Machine-learning estimates, not calculations

crystal & method & remark & work of separation W_sep [J/m²] \\
\hline
Ta2Ni(101) (I4/mcm) on TiRe(111) (Pm-3m) & estimated r2SCAN+rVV10 & - & 6.12 \\
Ba3TiS5(001) (I4/mcm) on Ar(100) (Fm-3m) & estimated r2SCAN+rVV10 & - & 0.11 \\
TiW(111) (Fd-3m) [bcc (111)] on YbHg(111) (Pm-3m) & estimated r2SCAN+rVV10 & - & 2.4 \\
TaGe2(10-10) (P6_222) on Sr4As2O(001) (I4/mmm) & estimated r2SCAN+rVV10 & this method failed a lab check: work of separation & 1.62 \\
Fe(110)–C(001) (diamond structure) interface & estimated r2SCAN+rVV10 & this method failed its lab check & 3.7 \\
Ru(0001)–PdSi(011) (MnP type) interface & estimated r2SCAN+rVV10 & this method has passed no lab check, and failed one on pairs that react & 3.87 \\
Os(10-10) (P6_3/mmc) on Au(111) (Fm-3m) & estimated r2SCAN+rVV10 & - & 3.19 \\
NiAs(10-10) (P6_3/mmc) on InI(010) (Cmcm) & estimated r2SCAN+rVV10 & this method failed a lab check: work of separation & 0.47 \\
R-3m Bi2Te3(0001) on Pnma GeSe(100) & estimated r2SCAN+rVV10 & - & 0.31 \\
Pt2Si3(0001) (P6_3/mmc) on Co(100) (Fm-3m) & estimated r2SCAN+rVV10 & - & 3.72 \\
Na(110)–Si3N4(10−10) (α-silicon nitride structure) interface & estimated r2SCAN+rVV10 & this method failed its lab check & 1.55 \\
Pa-3 PdSb2(111) on P6/mmm ZrB2(10-11) & estimated r2SCAN+rVV10 & - & 2.75 \\
Pd20Te7(11-20) (R-3) on Al2TiO5(011) (Cmcm) & estimated r2SCAN+rVV10 & this method failed a lab check: work of separation & 0.54 \\
W(100) (Im-3m) on Mo2GaC(0001) (P6_3/mmc) & estimated r2SCAN+rVV10 & - & 5.78 \\
YAg(100) (Pm-3m) on Fe2B(211) (I4/mcm) & estimated r2SCAN+rVV10 & - & 3.88 \\
KSmS2(0001) (R-3m) on BaSe3(101) (P-42_1m) & estimated r2SCAN+rVV10 & - & 0.49 \\
P-3m1 Sb2Te(0001) on C2/m Hf2Te(001) & estimated r2SCAN+rVV10 & - & 0.65 \\
TaNi2(110) (I4/mmm) on SiTe2(0001) (P-3m1) & estimated r2SCAN+rVV10 & - & 2.45 \\
Pm-3m BaNbO3(110) on F-43m CdTe(110) & estimated r2SCAN+rVV10 & this method failed a lab check: work of separation & 0.55 \\
Ti2GaC(0001) (P6_3/mmc) on TaSi2(0001) (P6_422) & estimated r2SCAN+rVV10 & - & 4.86 \\
Nb4N5(001) (I4/m) on K2SnCl6(100) (Fm-3m) & estimated r2SCAN+rVV10 & this method failed a lab check: work of separation & 0.79 \\
Ti2AlN(0001) (P6_3/mmc) on KPrO2(10-14) (R-3m) & estimated r2SCAN+rVV10 & this method failed a lab check: work of separation & 1.05 \\
Cu(111) on Ti-ended Ti2AlN(0001) (211 MAX structure) & estimated r2SCAN+rVV10 & this method has passed no lab check, and failed one on pairs that react & 4.46 \\
P63/mcm Y5Ge3(10-10) on Im-3m Na(100) & estimated r2SCAN+rVV10 & - & 0.84 \\
BaAg2(121) (Imma) on SnO2(101) (P4_2/mnm) & estimated r2SCAN+rVV10 & this method failed a lab check: work of separation & 1.96 \\
LiPd(10-10) (P-6m2) on WN(0001) (P-6m2) & estimated r2SCAN+rVV10 & - & 4.17 \\
Cr2AlC(0001) (P6_3/mmc) on InP(111)B (F-43m) & estimated r2SCAN+rVV10 & this method failed a lab check: work of separation & 3.65 \\
MoP(10-10) (P-6m2) on AgBr(100) (Fm-3m) & estimated r2SCAN+rVV10 & this method failed a lab check: work of separation & 0.86 \\
Co(10-11) (P6_3/mmc) on Mg3Nb6O11(0001) (P-3m1) & estimated r2SCAN+rVV10 & this method failed a lab check: work of separation & 1.36 \\
Ag(001)–In2O3(01−12) (corundum structure) interface & estimated r2SCAN+rVV10 & this method failed a lab check: a work of adhesion's change between two substrates & 1.29 \\
ZrSi2(010) (Cmcm) on Nb2C(100) (Pnma) & estimated r2SCAN+rVV10 & - & 3.74 \\
Al(111) on Mg-ended MgB2(0001) (aluminium diboride structure) & estimated r2SCAN+rVV10 & this method has passed no lab check, and failed one on pairs that react & 1.83 \\